compound	theory	remark	result
InP/In₀.₅₆₂₅Ga₀.₄₃₇₅As₀.₈₁₂₅Sb₀.₁₈₇₅ on a (110) ZnS₀.₄Te₀.₆ substrate	ML-HSE06 with spin–orbit coupling	this method failed a lab check	Ev(InP) - Ev(In₀.₅₆₂₅Ga₀.₄₃₇₅As₀.₈₁₂₅Sb₀.₁₈₇₅) -0.8 eV
In₀.₇₅Al₀.₂₅P/Si₀.₈₄₃₇₅Ge₀.₁₅₆₂₅ on a (110) AlAs₀.₅P₀.₅ substrate	ML-HSE06 with spin–orbit coupling	this method failed a lab check	Ev(In₀.₇₅Al₀.₂₅P) - Ev(Si₀.₈₄₃₇₅Ge₀.₁₅₆₂₅) -0.3 eV
InAs₀.₁₈₇₅P₀.₇₅Sb₀.₀₆₂₅/InP₀.₈₇₅Sb₀.₁₂₅ on a (001) GaSb substrate	ML-HSE06 with spin–orbit coupling	this method failed a lab check	Ev(InAs₀.₁₈₇₅P₀.₇₅Sb₀.₀₆₂₅) - Ev(InP₀.₈₇₅Sb₀.₁₂₅) 0.0 eV
In₀.₃₁₂₅Ga₀.₆₈₇₅As/Ge on a (001) InP substrate	ML-HSE06 with spin–orbit coupling	this method failed a lab check	Ev(In₀.₃₁₂₅Ga₀.₆₈₇₅As) - Ev(Ge) -0.6 eV
In0.0625Al0.1875Ga0.75As/InAs on GaAs(001)	ML-HSE06 with spin–orbit coupling	this method failed a lab check	Ev(In₀.₀₆₂₅Al₀.₁₈₇₅Ga₀.₇₅As) - Ev(InAs) -0.4 eV
Al0.5625Ga0.4375As0.0625Sb0.9375/In0.5Al0.3125Ga0.1875As on InP(001)	ML-HSE06 with spin–orbit coupling	this method failed a lab check	Ev(Al₀.₅₆₂₅Ga₀.₄₃₇₅As₀.₀₆₂₅Sb₀.₉₃₇₅) - Ev(In₀.₅Al₀.₃₁₂₅Ga₀.₁₈₇₅As) 0.8 eV
In₀.₇₅Ga₀.₂₅As₀.₂₅P₀.₇₅/GaAs₀.₄₃₇₅Sb₀.₅₆₂₅ on a (110) GaSb substrate	ML-HSE06 with spin–orbit coupling	this method failed a lab check	Ev(In₀.₇₅Ga₀.₂₅As₀.₂₅P₀.₇₅) - Ev(GaAs₀.₄₃₇₅Sb₀.₅₆₂₅) -0.5 eV
In₀.₅Ga₀.₅P₀.₁₂₅Sb₀.₈₇₅/In₀.₅Ga₀.₅As₀.₉₃₇₅P₀.₀₆₂₅ on a (001) In₀.₃₇₅Ga₀.₆₂₅Sb substrate	ML-HSE06 with spin–orbit coupling	this method failed a lab check	Ev(In₀.₅Ga₀.₅P₀.₁₂₅Sb₀.₈₇₅) - Ev(In₀.₅Ga₀.₅As₀.₉₃₇₅P₀.₀₆₂₅) 0.2 eV